Surrogate-model predictions

We ran ML-estimated HSE06 on Cr at an interstitial site with one N atom in place of a host O atom as its nearest neighbour in cassiterite (SnO2) and found that its stabilization energy of the pair in N_O(+2) + Cr_i(+3) → N_O–Cr_i(+5) is -0.65 eV.
When P occupying one O site next to In substituting for Hf in monoclinic HfO2 in P21/c is calculated with ML-predicted HSE06, the charge-neutral pair binding energy is 2.77 eV.
We ran estimated HSE06 on the Na_Ge-P_Ge pair in quartz-type GeO2 (remark: shallow levels aren't counted) and found that its ε(-1/-2) above the valence band maximum is 2.83 eV.
When vacancy-assisted P on O sites (with V_O), q = +1 in Ga2O3 in C2/m (β-phase) is calculated with ML-r2SCAN, the long-range migration barrier is 2.43 eV.
When Fe at an Al site paired with a vacancy on the Al site in α-Al2O3 is calculated with ML-predicted HSE06, the defect-pair binding energy for Fe_Al(0) + v_Al(-2) → Fe_Al–v_Al(-2) is 1.01 eV.
When the Ti_Si substitutional defect with Be substituting for Si as its nearest neighbour in β-Si3N4 in P63/m is calculated with ML-estimated HSE06, the binding energy in the neutral charge state is 0.4 eV.
We ran surrogate HSE06 on the As_In-Ga_In complex in bixbyite In2O3 and found that its binding energy at E_F = the conduction band's bottom is 0.09 eV.
When Pd migration by the interstitial mechanism in SiO2 in P3221 (α-quartz, charge +2) is calculated with ML-r2SCAN, the migration barrier is 0.46 eV.
We ran estimated r2SCAN on N migration by the interstitial mechanism in Cu2O in Pn-3m (cuprite, charge -1) and found that its energy barrier for diffusion (excluding formation) is 1.02 eV.
We ran estimated HSE06 on one F atom in place of a host As atom next to F on the As sublattice in zinc-blende GaAs and found that its binding energy for E_F pinned at mid-gap is 1.07 eV.
When the Se_Si-Na_i complex in diamond cubic Si in Fd-3m is calculated with ML-predicted HSE06, the complex binding energy with E_F at the valence band's top is -0.75 eV.
When an extra C atom between lattice sites paired with Mg on the In sublattice at nearest-neighbour distance in zinc-blende InP in F-43m is calculated with ML-estimated HSE06 (remark: shallow levels aren't counted), the ε(0/-1) measured down from the conduction band edge is 0.35 eV.
We ran estimated HSE06 on the Ga_Zn substitutional defect and Ca at a site normally held by Zn side by side in InGaZnO4 in P2/m (an ordered alloy) and found that its binding energy when E_F lies at mid-gap is 0.06 eV.
When the Ag_Si-N_C pair in beta-SiC is calculated with ML-HSE06, the stabilization energy of the pair in Ag_Si(0) + N_C(+1) → Ag_Si–N_C(+1) is 0.92 eV.
We ran surrogate HSE06 on the Al vacancy paired with a N atom at an interstitial site in wurtzite AlN and found that its binding energy of the pair in charge state +1 is 3.82 eV.
We ran ML-r2SCAN on interstitially diffusing As in charge state -1 in C (diamond-cubic) and found that its migration energy is 4.99 eV.
When the C_W-Mo_W complex in 2H-WS2 is calculated with surrogate HSE06, the pair binding energy at total charge -2 is -0.07 eV.
When B on Hf's site next to interstitial K in HfZrO4 in Pc (an ordered alloy) is calculated with ML-predicted HSE06, the binding energy for B_Hf(0) + K_i(+1) → B_Hf–K_i(+1) is 1.06 eV.
We ran ML-HSE06 on the Ti_Ga-Zn_Ga complex in wurtzite GaN and found that its neutral binding energy is 3.14 eV.
We ran ML-predicted HSE06 on a complex of Mg on the Zr sublattice and a single Nb atom replacing Zr at nearest-neighbour separation in monoclinic ZrO2 (remark: shallow levels aren't counted) and found that its +2/+1 ionization level above the VBM is 0.51 eV.
We ran ML-HSE06 on F at a P site paired with an In atom occupying a Ga site in zinc-blende GaP and found that its binding energy (positive if they attract) (F_P(+2) + In_Ga(0) → F_P–In_Ga(+2)) is 0.34 eV.
We ran surrogate HSE06 on interstitial Cu immediately neighbouring an interstitial H atom in bixbyite Y2O3 (remark: shallow levels aren't counted) and found that its energy of the 0/-2 transition above the valence band top is 5.18 eV.
We ran ML-predicted HSE06 on a vacancy left by a missing B atom as a nearest neighbour of an extra F atom between lattice sites in bulk hexagonal BN (remark: shallow levels aren't counted) and found that its energy of the -1/-2 transition above the valence band top is 3.66 eV.
When the Pt_Ni-V_Ni pair in Ni (fcc) is calculated with ML-estimated r2SCAN, the migration barrier is 1.43 eV.